ML estimates (not first-principles results).

ML-r²SCAN run on NbO(PO4) [Cc] finished: density of states effective mass for electrons = 3 mₑ
ML-r2SCAN+rVV10 run on Cs2PuBr4O2 [#119] finished: density of states effective mass for electrons = 13 mₑ